Estimates for ideal, clean interfaces

Crystal & Theory & Remark & Work of separation [J m⁻²] \\
\hline
Au(111)–LaPO4(010) interface & ML-estimated r2SCAN+rVV10 & this method failed a lab check: a work of adhesion's change between two substrates & 0.53 \\
cubic InSb(110) with a rhombohedral Ni3C(10-14) overlayer & ML-estimated r2SCAN+rVV10 & this method failed a lab check: work of separation & 2.92 \\
orthorhombic ScAlN2(110) [wurtzite (10-10)] with a cubic HfO2(110) overlayer & ML-estimated r2SCAN+rVV10 & - & 2.43 \\
tetragonal MnIr(101) with a CsCl-type PrHg(111) overlayer & ML-estimated r2SCAN+rVV10 & - & 2.84 \\
I4/mcm Nb5Si3(100) on Fd-3m ScNi2(100) & ML-estimated r2SCAN+rVV10 & - & 4.11 \\
orthorhombic PbZrO3(001) with a L12 ThRh3(100) overlayer & ML-estimated r2SCAN+rVV10 & this method failed a lab check: work of separation & 2.46 \\
cubic YB12(100) with a pyrochlore Bi2Ru2O7(100) overlayer & ML-estimated r2SCAN+rVV10 & - & 2.94 \\
I-42d CuInS2(103) on Pnnm FeP2(010) & ML-estimated r2SCAN+rVV10 & - & 1.21 \\
cubic Nb3Al2C(110) with a L12 Ni3Si(110) overlayer & ML-estimated r2SCAN+rVV10 & - & 4.76 \\
PuBr3-type DyCl3(001) with a cubic LuMg(100) overlayer & ML-estimated r2SCAN+rVV10 & this method failed a lab check: work of separation & 1.48 \\
tetragonal CuGaSe2(101) with a perovskite GdGaO3(110) overlayer & ML-estimated r2SCAN+rVV10 & - & 0.76 \\
marcasite-type OsSb2(110) with a cubic ScSb(100) overlayer & ML-estimated r2SCAN+rVV10 & this method failed a lab check: work of separation & 0.84 \\